Estimates, from a fitted model

# ML-estimated Young modulus [gigapascals]; ML-estimated Debye temperature [kelvins]; ML-estimated thermal conductivity [W/(cm K)]; ML-estimated compression modulus [GPa]; ML-estimated melting point [K]
NbV2 110 319 0.142 185 2087
Pnma NbRuGe 240 343 0.075 211 1944
Ce2SnC 90 227 0.0359 66 1688
ScAlGa 140 414 0.266 85 1452
YMg12 58 385 0.433 38.4 905
Fe2MnSi0.3Ga0.7 210 436 0.076 160 1466
Sr0.57Mg0.43O 170 509 0.0467 110 2144
Ba0.92Sb8.85Ni4Sn3.15 110 262 0.136 79 1106
Pmmn Ag3Ge 80 225 0.477 98 922
LiCoTeO4 120 432 0.0280 90 1295
SrKErTe3 42 175 0.0129 28.2 1521
Ti0.54Zr0.022Ta0.198V0.24C 470 752 0.183 263 2938
CeBi3Si2 67 178 0.058 51 1055
Cmcm Te6Cl2Se11 30 160 0.0082 24.0 591
Ti0.22W0.78C 555 639 0.416 374 3063
KGeSe3 22 160 0.0098 16.0 800